Estimated by a model fitted to DFT

surrogate r²SCAN+rVV10 gives PdAs₂(111) (Pa-3) grown on BaMg₂P₂(0001) (P-3m1) (remark: this method failed a lab check: work of separation) a work of separation of 1.7 J/m2.
surrogate r²SCAN+rVV10 predicts that RuGa₂(111) (Fddd) grown on WSe₂(0001) (P6₃/mmc) has a work of separation of 0.45 J/m2.
surrogate r²SCAN+rVV10 gives Im-3m Na(110) on Fd-3m YIr2(110) a work of separation of 1.58 J/m2.
surrogate r²SCAN+rVV10 gives Fm-3m Ca(100) on Fm-3m ZrO2(110) (remark: this method failed a lab check: work of separation) a work of separation of 1.65 J/m2.